Estimates, from a fitted model

# ML-estimated Debye characteristic temperature [K]; ML-estimated volume per atom [Å^3]
NaBiSe2O6 = 259 15.20
W4VAl2K5S20 = 198 25.5
Ti3Na2P2Se2S8 = 257 21.8
Mo2CoPO8 = 445 12.29
V0.16Ta0.84 = 252 17.46
orthorhombic ClCrS (Pmmn) = 290 20.2
VSmTe = 235 23.9
TaSe1.7S0.3 = 201 21.6
NiGdP = 330 17.35
Pt6Ta6Lu = 261 16.91
SnCoSc4 = 325 20.8
Mo3Mn2Si3 = 522 13.41
HfAuSn (P-6m2) = 242 20.1
Ti5Al1.44Si1.56 = 522 15.95
WNbTiTaZr = 257 18.39
ZrN0.4675P0.4675 = 484 15.11